Surrogate-model predictions for known or invented materials (not first-principles results).

compound; theory; remark; result
Ge/Al0.5625Ga0.4375P0.8125Sb0.1875 interface on a (001) GaAs substrate; ML-HSE06 + spin-orbit coupling; this method failed a lab check; conduction band lineup (Al0.5625Ga0.4375P0.8125Sb0.1875 measured from Ge) -0.08 eV
InAs/In0.625Al0.25Ga0.125As0.75Sb0.25 on GaSb(110); ML-HSE06 + spin-orbit coupling; this method failed a lab check; conduction band lineup (In0.625Al0.25Ga0.125As0.75Sb0.25 measured from InAs) 0.35 eV
Ge1−xSnx (x = 0.0625)/Si1−xGex (x = 0.84375) interface on a (001) Si substrate; ML-HSE06 + spin-orbit coupling; this method failed a lab check; conduction band lineup (Si0.15625Ge0.84375 measured from Ge0.9375Sn0.0625) -0.01 eV
Al0.875Ga0.125As0.75P0.25/Hg0.3125Zn0.6875S on GaAs(110); ML-HSE06 + spin-orbit coupling; this method failed a lab check; conduction band lineup (Hg0.3125Zn0.6875S measured from Al0.875Ga0.125As0.75P0.25) -0.74 eV
GaSb/MgSe1−xTex (x = 0.3125) interface on a (110) Hg0.4375Mg0.5625Se substrate; ML-HSE06 + spin-orbit coupling; this method failed a lab check; conduction band lineup (MgSe0.6875Te0.3125 measured from GaSb) 0.28 eV
Al0.6875Ga0.3125As0.375Sb0.625/AlxGa1−xAs (x = 0.5625) interface on a (001) GaAs substrate; ML-HSE06 + spin-orbit coupling; this method failed a lab check; conduction band lineup (Al0.5625Ga0.4375As measured from Al0.6875Ga0.3125As0.375Sb0.625) 0.20 eV
AlxGa1−xN (x = 0.9375)/MgxZn1−xO (x = 0.1875) interface on a (0001) In0.25Al0.75N substrate; ML-HSE06 + spin-orbit coupling; this method failed a lab check; conduction band lineup (Mg0.1875Zn0.8125O measured from Al0.9375Ga0.0625N) -1.29 eV
Al0.875Ga0.125As0.9375Sb0.0625/Si1−xGex (x = 0.5625) interface on a (001) In0.375Al0.625As substrate; ML-HSE06 + spin-orbit coupling; this method failed a lab check; conduction band lineup (Si0.4375Ge0.5625 measured from Al0.875Ga0.125As0.9375Sb0.0625) -0.43 eV
Hg0.3125Zn0.4375Cd0.25Se0.625Te0.375/AlSb on In0.9375Al0.0625As(001); ML-HSE06 + spin-orbit coupling; this method failed a lab check; conduction band lineup (AlSb measured from Hg0.3125Zn0.4375Cd0.25Se0.625Te0.375) 1.12 eV
Zn0.1875Cd0.8125Se/In0.375Al0.625As0.8125P0.1875 on InP(001); ML-HSE06 + spin-orbit coupling; this method failed a lab check; conduction band lineup (In0.375Al0.625As0.8125P0.1875 measured from Zn0.1875Cd0.8125Se) 0.81 eV
InxGa1−xAs (x = 0.5625)/In0.6875Ga0.3125As0.5P0.5 interface on a (001) GaAs substrate; ML-HSE06 + spin-orbit coupling; this method failed a lab check; conduction band lineup (In0.6875Ga0.3125As0.5P0.5 measured from In0.5625Ga0.4375As) 0.15 eV
Si/Si0.75Ge0.25 on Si0.40625Ge0.59375(001); ML-HSE06 + spin-orbit coupling; this method failed a lab check; conduction band lineup (Si0.75Ge0.25 measured from Si) 0.21 eV
ZnxCd1−xSe (x = 0.25)/In0.1875Al0.8125As0.75Sb0.25 interface on a (110) Si0.25Ge0.75 substrate; ML-HSE06 + spin-orbit coupling; this method failed a lab check; conduction band lineup (In0.1875Al0.8125As0.75Sb0.25 measured from Zn0.25Cd0.75Se) 0.51 eV
Zn0.875Cd0.125Se/Si0.46875Ge0.40625Sn0.125 on In0.375Al0.625As(001); ML-HSE06 + spin-orbit coupling; this method failed a lab check; conduction band lineup (Si0.46875Ge0.40625Sn0.125 measured from Zn0.875Cd0.125Se) -0.13 eV
Si1−xGex (x = 0.90625)/Si0.21875Ge0.75Sn0.03125 interface on a (001) Ge substrate; ML-HSE06 + spin-orbit coupling; this method failed a lab check; conduction band lineup (Si0.21875Ge0.75Sn0.03125 measured from Si0.09375Ge0.90625) -0.01 eV
In0.375Ga0.625As0.8125Sb0.1875/In0.4375Al0.5625As0.8125P0.1875 on InP(001); ML-HSE06 + spin-orbit coupling; this method failed a lab check; conduction band lineup (In0.4375Al0.5625As0.8125P0.1875 measured from In0.375Ga0.625As0.8125Sb0.1875) 0.61 eV